Estimates for ideal, clean interfaces

formula, functional, remark, work of separation [J/m²]
film of orthorhombic SrNbO₃(010) on tetragonal Ba₂ZrO₄(001), ML-predicted r2SCAN+rVV10, this method failed a lab check: work of separation, 2.93
film of tetragonal Hf₃Te₂(001) on monoclinic As₂Te₃(001), ML-predicted r2SCAN+rVV10, this method failed a lab check: work of separation, 0.28
Pm-3n Nb3Te(110) on F-43m CuCl(110), ML-predicted r2SCAN+rVV10, this method failed a lab check: work of separation, 2.6
Ir(001) deposited on ε-TaN-type TaN(112̄0), ML-predicted r2SCAN+rVV10, "this method has passed no lab check, and failed one on pairs that react", 2.95
film of orthorhombic CuSe₂(010) on cubic BaMoO₃(100), ML-predicted r2SCAN+rVV10, -, 1.15
film of tetragonal WSi₂(001) on tetragonal MnPd(001), ML-predicted r2SCAN+rVV10, -, 3.69
film of cubic RuAl(100) on cubic NbIr₃(100), ML-predicted r2SCAN+rVV10, -, 6.07
Al(111) deposited on Ta₂O₅(110), ML-predicted r2SCAN+rVV10, this method failed a lab check: a work of adhesion's change between two substrates, 1.19
film of tetragonal Mo₅Si₃(100) on hexagonal Ho(101̄1), ML-predicted r2SCAN+rVV10, -, 3.48
film of rhombohedral Ti₅Al₂C₃(0001) on cubic YIr₂(110), ML-predicted r2SCAN+rVV10, -, 4.81
Pm-3m NbRh3(111) on Pnma LaGaO3(110), ML-predicted r2SCAN+rVV10, this method failed a lab check: work of separation, 1.94
film of tetragonal Sr₂Nb₅O₉(001) on cubic TbZn(110), ML-predicted r2SCAN+rVV10, -, 2.03
Pm-3m Na3OCl(100) on P42/mcm AgTaF6(001), ML-predicted r2SCAN+rVV10, -, 1.08
C2/m Sr2Ru3O10(100) on Im-3m W(100), ML-predicted r2SCAN+rVV10, -, 3.89
Fm-3m Pt(111) on R-3m Bi(01-12), ML-predicted r2SCAN+rVV10, -, 2.42
P42/mnm TiO2(100) on I4/mmm PbF4(001), ML-predicted r2SCAN+rVV10, -, 0.72
film of cubic YSe(100) on hexagonal SrP(101̄0), ML-predicted r2SCAN+rVV10, this method failed a lab check: work of separation, 1.08
film of tetragonal ZnSb₂O₆(100) on cubic LaP(100), ML-predicted r2SCAN+rVV10, -, 1.58
P4/mmm CoPt(100) on Pnma IrSi(101), ML-predicted r2SCAN+rVV10, -, 3.73
film of trigonal TiTe₂(0001) on orthorhombic SrSn(111), ML-predicted r2SCAN+rVV10, -, 0.72
film of hexagonal NbB₂(0001) on hexagonal PrBr₃(101̄0), ML-predicted r2SCAN+rVV10, this method failed a lab check: work of separation, 0.89
film of rhombohedral Bi₃Se₄(0001) on cubic GaP(110), ML-predicted r2SCAN+rVV10, this method failed a lab check: work of separation, 0.71
Pmmn Cu3Al(021) on Im-3m K(110), ML-predicted r2SCAN+rVV10, -, 1.13
film of cubic TaC(100) on orthorhombic Ca₃GeO(110), ML-predicted r2SCAN+rVV10, this method failed a lab check: work of separation, 1.38